# Properties predicted by machine learning for known or invented materials (not simulated directly)

[ML-HSE] AcLi₂NaAs₂ [P3̄m1, trigonal], (011̄1) slab, from the bulk band edges: ionization energy = 3.5 eV
[ML-r²SCAN+rVV10] PdCs₄P₂Se₈ [P2₁/c, monoclinic]: electron effective mass = 3 electron masses
[ML-r²SCAN] samarium oxyfluoride [R3̄m, rhombohedral] (remark: without LO-TO splitting): highest zone-center phonon = 483 cm⁻¹
[ML-r²SCAN] Co in Pd at 600 K: free energy of segregation to grain boundaries = -0.2 eV
[ML-r²SCAN with HSE06 band edges] Sc₂SrS₄ [Pnma, orthorhombic], hydrogen interstitial defect, in the growth that favours it most (remark: further charges may be stable): formation energy with Fermi level in mid gap = 1.4 eV
[ML-r²SCAN on a learned potential's paths] NbIr3 [Pm-3m], Ir migration by the interstitial mechanism, path: the easiest: migration barrier = 1.1 eV
[ML-r²SCAN] Ni₈₆B₇C₇ metallic glass (remark: a learned potential made the glass): density = 8.6 g/cm³
[ML-r²SCAN+rVV10] CuPd(110) coating on Pd₂Si(0001) (remark: this method failed a lab check): work of separation = 3.2 J/m²
[ML-HSE06 with spin–orbit coupling] ZnS0.6875Te0.3125/AlAs0.875P0.125 on GaAs(001) (remark: this method failed a lab check): electron barrier from the first layer into the second = 0.0 eV
[ML-r²SCAN+rVV10 with HSE06 band edges] Fm-3m PbTe(110) on Pnma CaTiO3(100): valence offset (film less substrate) = 3.1 eV
[ML-r²SCAN+U] CaNiRu2W3O16 [C2/m]: hole mass = 4 m_e
[ML-r²SCAN+rVV10] MgSc₂Se₄ [Fd3̄m, cubic] (remark: without LO-TO splitting): highest zone-center phonon = 318 cm⁻¹
[ML-r²SCAN+rVV10] TcTh₃Te₂ [C2/m, monoclinic], (512̄) slab: surface energy = 0.9 J/m²
[ML-r²SCAN] Mg in Pt at 900 K: free energy of segregation to grain boundaries = 0.1 eV
[ML-r²SCAN+rVV10 with HSE06 band edges] single-layer HfSe₂/PdTe₂ interface (remark: this method failed a lab check): electron barrier = 0.3 eV
[ML-optB86b-vdW] ZnCN2 [R-3m]: estimated band gap = 2.3 eV